Approximate values: calculated results with some random noise added.

If approximate r²SCAN+rVV10 with HSE06 band edges is used for tetragonal SnO<sub>2</sub>(110) grown on tetragonal CaO<sub>2</sub>(001), the resulting ΔE<sub>v</sub> (film relative to the substrate) is -2.5 eV.
What does approximate HSE06 give for the E<sub>bind</sub> (isolated defects minus complex) for neutral defects of In on Si's site next to interstitial Na in diamond cubic Si (Fd-3m)? 1.33 eV.
Approximate r²SCAN+rVV10 with HSE06 band edges | monolayer Mo<sub>0.5</sub>W<sub>0.5</sub>Te<sub>2</sub> stacked on monolayer HfSeS (remark: this method failed a lab check: barrier for holes) | ΔE<sub>v</sub> (bottom layer relative to the top layer) | about -1.73 eV
Note that the approximate r2SCAN band offset shift (In<sub>0.5</sub>Ga<sub>0.5</sub>P − GaAs) for Sc_Ga or Sc_In at the In<sub>0.5</sub>Ga<sub>0.5</sub>P/GaAs(001) interface (at a coverage of 1.56 × 10¹⁴ atoms cm⁻²) is about 0.01 eV.
Q: What is the approximate HSE06 E<sub>bind</sub> (isolated defects minus complex) for (Ge<sub>La</sub>-Si<sub>La</sub>)′′′′ formed from Ge<sub>La</sub>′′′ + Si<sub>La</sub>′ for Ge on La's site next to Si on La's site in hexagonal La2O3 (P-3m1) (remark: some electrons of Ge_La–Si_La(-4) may be the host's own; Ge_La–Si_La(-4) may not be converged; the host may rearrange around Ge_La–Si_La(-4))? A: about -0.29 eV.
As for Fe<sub>i</sub> migration in corundum alumina (q = +3, unpaired electrons: 1) (remark: 1 of the search's elastic bands or relaxations gave no result, which could hide a lower path; If the spin changes on the way, to 3 unpaired electrons, the barrier in r2SCAN in the smaller cell could be as low as 3.35 eV; If the spin changes on the way, to 5 unpaired electrons, the barrier in r2SCAN could be as low as 2.87 eV; In HSE06 the form with 5 unpaired electrons is 0.38 eV lower, and its own barrier is 2.80 eV), the E<sub>mig</sub> along [0 0 1] with approximate r2SCAN comes out at about 4.29 eV.
The predicted ΔE<sub>v</sub> (bottom layer relative to the top layer) for monolayer BiOCl stacked on monolayer HgI<sub>2</sub> (remark: this method failed a lab check: barrier for holes), using approximate r²SCAN+rVV10 with HSE06 band edges, is 1.89 eV.
The approximate HSE06 result for the E<sub>bind</sub> (isolated defects minus complex) for Fermi energy at mid-gap of a defect pair of P replacing Si and Sc replacing Si in 4H-silicon carbide (P6<sub>3</sub>mc, hexagonal) is 0.58 eV.
The approximate HSE06 result for the charge-state transition level (4+/3+) under the CBM of a defect pair of C replacing N and Zn replacing Al in w-aluminum nitride (remark: C_N–Zn_Al(+4) can rearrange into a lower defect; C_N–Zn_Al(+4) may not be converged; C_N–Zn_Al(+3) has rearranged away from the named sites) is 4.9 eV.
At the approximate r2SCAN level, the energy at the top of the highest solute-atom jump for diffusion of Si-site Al via Si vacancies in 3C-silicon carbide (q = -1) (remark: The program warned of excitonic_instability at the lowest form or on the highest hop, so an electronic state may not be the lowest; At the highest saddle the closed shell isn't the lowest electronic state; If the spin changes on the way, to 2 unpaired electrons, the barrier in r2SCAN could be as low as 4.79 eV; If the spin changes on the way, to 2 unpaired electrons, the barrier in HSE06 could be as low as 5.42 eV) is 4.8 eV.
In the approximate r2SCAN description of O replacing P at the interface between In<sub>0.5</sub>Al<sub>0.5</sub>P and the In<sub>0.5</sub>Ga<sub>0.5</sub>P(001) substrate (at a coverage of 1.55 × 10¹⁴ atoms cm⁻²), the relative energy (P site in bulk-like In<sub>0.5</sub>Ga<sub>0.5</sub>P vs. main interface site) is 0.8 eV.
The approximate r²SCAN+rVV10 with HSE06 band edges result for the ΔE<sub>v</sub> (film relative to the substrate) of ferroelectric orthorhombic ZrO₂(100)/rhombohedral BaSnF₆(101̄0) is 3.19 eV.
Going by approximate r²SCAN+rVV10 with HSE06 band edges, the ΔE<sub>v</sub> (bottom layer relative to the top layer) for monolayer Mo<sub>0.75</sub>W<sub>0.25</sub>Te<sub>2</sub> stacked on monolayer MoSeS (remark: this method failed a lab check: barrier for holes) should be about -1.3 eV.
Estimated ΔE<sub>v</sub> (first layer relative to the second layer) for the In<sub>0.4375</sub>Al<sub>0.5625</sub>As/In<sub>0.5625</sub>Ga<sub>0.4375</sub>As heterojunction on InP(110) (approximate HSE06 + SOC): -0.26 eV.
Result for a defect pair of N replacing Te and H in an interstitial position in zinc telluride (F-43m, cubic) (remark: the host may rearrange around N_Te–H_i(-2)), approximate HSE06 level, metastable charge-state transition level (−/2−) referenced to the VBM: 2.14 eV.
Entry for monolayer ZrSe<sub>2</sub> stacked on monolayer BiITe: approximate r²SCAN+rVV10 with HSE06 band edges ΔE<sub>c</sub> (top layer relative to the bottom layer) = about -0.68 eV.
